Surrogate-model predictions

formula & space group & system & theory & result \\
\hline
diamond-cubic germanium & - & substitutional B impurity neighboring interstitial Fe & ML-predicted HSE06 & binding energy (positive if they attract) (between neutral defects) 0.94 eV \\
2H-WSe2 & P63/mmc & As on Se's site next to Re on W's site & estimated HSE06 & binding energy (positive if they attract) (Fermi level at the conduction band's bottom) 0.16 eV \\
ordered Hf$_{0.5}$Zr$_{0.5}$O$_2$ & Pc, monoclinic & substitutional S on the O site neighboring a Hf vacancy, an ordered alloy & ML-HSE06 & binding energy (positive if they attract) (S_O(+4) + v_Hf(0) → S_O–v_Hf(+4)) 7.34 eV \\
zinc-blende gallium(III) phosphide & F$\bar{4}$3m, cubic & substitutional B on the Ga site neighboring a Ga vacancy & surrogate HSE06 & binding energy (positive if they attract) (B_Ga(0) + v_Ga(0) → B_Ga–v_Ga(0)) 0.14 eV \\
bixbyite indium(III) oxide & - & substitutional Ti on the In site neighboring interstitial Co & ML-predicted HSE06 & binding energy (positive if they attract) (Ti_In(+1) + Co_i(+2) → Ti_In–Co_i(+3)) -0.6 eV \\
C (carbon) & Fd$\bar{3}$m, cubic & substitutional Be impurity neighboring a substitutional Cl impurity & estimated HSE06 & binding energy (positive if they attract) (Fermi level at the valence band's top) 3.86 eV \\
cubic yttria & - & substitutional Ge on the Y site neighboring substitutional W on the Y site & surrogate HSE06 & binding energy (positive if they attract) (Ge_Y(+1) + W_Y(+3) → Ge_Y–W_Y(+4)) 0.06 eV \\
zinc-blende cadmium telluride & F$\bar{4}$3m, cubic & interstitial Cr neighboring interstitial Ni & estimated HSE06 & binding energy (positive if they attract) (between neutral defects) 0.28 eV \\
β-gallium(III) oxide & C2/m, monoclinic & substitutional Hf on the Ga site neighboring interstitial Ni & ML-HSE06 & binding energy (positive if they attract) (Hf_Ga(+1) + Ni_i(0) → Hf_Ga–Ni_i(+1)) 0.05 eV \\
4H-silicon carbide & - & substitutional N on the C site neighboring substitutional Se on the Si site & ML-estimated HSE06 & binding energy (positive if they attract) (between neutral defects) 1.51 eV \\
InGaZnO$_4$ (IGZO) & P2/m, monoclinic & substitutional Be on the In site neighboring a Zn antisite on the Ga site, an ordered alloy & estimated HSE06 & binding energy (positive if they attract) (between neutral defects) 0.49 eV \\
rutile germania & - & substitutional S on the O site neighboring interstitial Li & ML-HSE06 & binding energy (positive if they attract) (S_O(+4) + Li_i(+1) → S_O–Li_i(+5)) -0.87 eV \\
sinoite (disilicon dinitride oxide) & - & substitutional Cd on the Si site neighboring an O antisite on the Si site & surrogate HSE06 & binding energy (positive if they attract) (Cd_Si(0) + O_Si(+1) → Cd_Si–O_Si(+1)) 1.91 eV \\
diamond cubic Si & Fd-3m & Pd on Si's site next to interstitial Na & ML-estimated HSE06 & binding energy (positive if they attract) (Fermi level at mid-gap) 0.29 eV \\
monoclinic zirconium dioxide & - & substitutional Cl on the O site neighboring substitutional P on the O site & surrogate HSE06 & binding energy (positive if they attract) (Cl_O(+1) + P_O(+5) → Cl_O–P_O(+6)) -0.04 eV \\
zircon (ZrSiO$_4$) & - & substitutional Sr on the Zr site neighboring interstitial F & ML-predicted HSE06 & binding energy (positive if they attract) (Sr_Zr(0) + F_i(+1) → Sr_Zr–F_i(+1)) 1.27 eV \\
α-beryllia & - & substitutional Re on the Be site neighboring interstitial F & ML-predicted HSE06 & binding energy (positive if they attract) (Re_Be(+2) + F_i(-1) → Re_Be–F_i(+1)) 2.27 eV \\
wurtzite zinc(II) oxide & P6$_3$mc, hexagonal & substitutional P on the Zn site neighboring interstitial Li & ML-HSE06 & binding energy (positive if they attract) (P_Zn(+1) + Li_i(+1) → P_Zn–Li_i(+2)) -0.33 eV \\
hexagonal boron nitride & - & substitutional Be on the B site neighboring substitutional Zn on the B site & ML-HSE06 & binding energy (positive if they attract) (Be_B(-1) + Zn_B(-1) → Be_B–Zn_B(-2)) -1.12 eV \\
wurtzite aluminum nitride & - & substitutional La on the Al site neighboring interstitial Cl & ML-HSE06 & binding energy (positive if they attract) (La_Al(+1) + Cl_i(+1) → La_Al–Cl_i(+2)) 0.08 eV \\
zinc-blende gallium(III) arsenide & - & substitutional O on the As site neighboring substitutional O on the As site & estimated HSE06 & binding energy (positive if they attract) (between neutral defects) 1.29 eV \\
ceria (CeO2) & Fm-3m & Cu on Ce's site next to Ge on Ce's site & estimated HSE06 & binding energy (positive if they attract) (between neutral defects) 0.74 eV \\
2H-tungsten disulphide & P6$_3$/mmc, hexagonal & interstitial H neighboring interstitial vanadium & ML-estimated HSE06 & binding energy (positive if they attract) (H_i(0) + vanadium_i(+1) → H_i–vanadium_i(+1)) 1.55 eV \\
theta-aluminum oxide & - & substitutional Cd on the Al site neighboring substitutional Cl on the O site & ML-HSE06 & binding energy (positive if they attract) (Cd_Al(0) + Cl_O(+1) → Cd_Al–Cl_O(+1)) 0.56 eV \\